Surrogate-model predictions

Compound, Symmetry, Case, Functional, Remark, Result
wurtzite GaN, -, C on the N sublattice immediately neighbouring an extra F atom between lattice sites, estimated HSE06, shallow levels aren't counted, E_C − ε(0/-1) 1.38 eV
Si-I, -, Pd_Si substitution beside substitutional C on the Si sublattice, estimated HSE06, shallow levels aren't counted, CBM-referenced depth of ε(0/-1) 0.19 eV
3C-SiC, -, 1NN complex of one Ga atom in place of a host C atom with Sn on the C sublattice, ML-predicted HSE06, shallow levels aren't counted, +3/+2 level below the conduction band minimum 2.23 eV
HfO2, Pca21, Hf monovacancy immediately neighbouring interstitial O, ML-HSE06, shallow levels aren't counted, CBM-referenced depth of ε(+2/0) 4.99 eV
wurtzite AlN, P63mc, nearest-neighbor pair of gallium on the aluminum site and iron substituting for aluminum, ML-estimated HSE06, shallow levels aren't counted, +1/0 transition level relative to the CBM (downward) 5.16 eV
C, Fd-3m, "Pd on C's site next to interstitial vanadium (V, which isn't a vacancy)", ML-HSE, shallow levels aren't counted, (1+/0) charge transition level below the CBM 3.25 eV
monoclinic ZrO2, -, Fe_Zr-N_O complex, ML-predicted HSE06, shallow levels aren't counted, energy of the +1/-2 transition below the conduction band bottom 2.9 eV
rock-salt MgO, -, fluorine substituting for oxygen beside arsenic substituting for magnesium, estimated HSE06, shallow levels aren't counted, transition level below conduction band (+4/+3) 5.05 eV